Properties predicted by machine learning (not calculations)

formula; symmetry; system; method; result
Mg3Ni4Zn; R-3m; (11-20) surface; ML-DFT-r2SCAN; adsorption energy of H by r2SCAN -0.88 eV
Fe8Ru; I4/mmm; (301) surface; an ML model of the study of adsorption in HSE06+D4 (starting from r2SCAN's structures); adsorption energy of OH by HSE06+D4 -1.10 eV
CSb3; P321; (10-11) surface; ML-DFT-r2SCAN; adsorption energy of O by r2SCAN 0.40 eV
Ti2ZrGe2; Cmmm; (311) surface; ML-DFT-r2SCAN; adsorption energy of COOH by r2SCAN -2.91 eV
BaLaV2O6; P2; (10-2) surface; an ML model of the study of adsorption in HSE06 (starting from r2SCAN's structures); adsorption energy of H by HSE06 -0.58 eV
Lu3SbTe2; Immm; (110) surface; ML-DFT-r2SCAN; adsorption energy of O by r2SCAN -2.06 eV
ZrLa5O6; C2/m; (131) surface; an ML model of the study of adsorption in HSE06 (starting from r2SCAN+rVV10's structures); adsorption energy of CO by HSE06 -1.78 eV
As3Te4; R-3m; (0001) surface; an ML model of the study of adsorption in HSE06+D4 (starting from r2SCAN's structures); adsorption energy of NH3 by HSE06+D4 -0.37 eV
Sr2AuZn3; Fmmm; (111) surface; ML-DFT-r2SCAN; adsorption energy of NH2 by r2SCAN -0.80 eV
Ni5SiSn; Cmcm; (010) surface; an ML model of the study of adsorption in HSE06+D4 (starting from r2SCAN's structures); adsorption energy of O by HSE06+D4 1.29 eV
Hf5O2F5; C2/m; (001) surface; ML-DFT-r2SCAN; adsorption energy of N by r2SCAN -1.73 eV
OsAs; Pnma; (011) surface; ML-DFT-r2SCAN; adsorption energy of F by r2SCAN -0.41 eV
Mn3In2Sb3O14; C2/m; (20-1) surface; ML-DFT-r2SCAN; adsorption energy of NH3 by r2SCAN -1.41 eV
Sr2Ti7O16; P2_12_12; (100) surface; ML-DFT-r2SCAN; adsorption energy of N by r2SCAN 2.10 eV
CaCu3; R-3m; (10-11) surface; ML-DFT-r2SCAN; adsorption energy of N by r2SCAN -0.16 eV
Hf2Rh5Ir; P2/c; (121) surface; ML-RPBE; adsorption energy of S by RPBE -2.38 eV
nickel diantimonide; P-3m1; (11-21) surface; ML-RPBE; adsorption energy of OH by RPBE 0.50 eV
LaFe3Cu2; P6/mmm; (10-10) surface; an ML model of the study of adsorption in HSE06+D4 (starting from r2SCAN's structures); adsorption energy of N by HSE06+D4 -1.96 eV
In7Ge2P7; R3m; (11-20) surface; an ML model of the study of adsorption in HSE06 (starting from r2SCAN+rVV10's structures); adsorption energy of CO by HSE06 -0.47 eV
FeCo5; Cmmm; (131) surface; ML-RPBE; adsorption energy of H by RPBE -0.45 eV
Sr6NiIn2; Cmmm; (010) surface; ML-RPBE; adsorption energy of H by RPBE -0.52 eV
CeTa2Fe6Ge6W4; P4/mbm; (100) surface; ML-RPBE; adsorption energy of CO by RPBE -1.85 eV
DyPdGa; Pnma; (101) surface; ML-DFT-r2SCAN; adsorption energy of O by r2SCAN -2.22 eV
Sb2ZnGe3; P6_3/mmc; (10-14) surface; ML-DFT-r2SCAN; adsorption energy of Cl by r2SCAN -1.02 eV
Ba2Zn3As2O2; I4/mmm; (103) surface; an ML model of the study of adsorption in HSE06 (starting from r2SCAN's structures); adsorption energy of OH by HSE06 -0.01 eV
VMnO3; C2/c; (110) surface; ML-RPBE; adsorption energy of CO by RPBE -0.33 eV
Al3P2O; P-3m1; (01-11) surface; an ML model of the study of adsorption in HSE06+D4 (starting from r2SCAN's structures); adsorption energy of H by HSE06+D4 -0.68 eV
Li2IrAg; F-43m; (100) surface; ML-RPBE; adsorption energy of H by RPBE -0.51 eV
Fe2Ga2Se5; C2/m; (010) surface; ML-RPBE; adsorption energy of H by RPBE 0.27 eV
half-Heusler copper manganese antimonide; -; (110) surface; ML-DFT-r2SCAN; adsorption energy of S by r2SCAN -1.37 eV
ScRh3As; I4mm; (001) surface; an ML model of the study of adsorption in HSE06 (starting from r2SCAN's structures); adsorption energy of H by HSE06 -0.92 eV
Hf3Fe8Sn; R3m; (10-17) surface; ML-DFT-r2SCAN; adsorption energy of O by r2SCAN -2.52 eV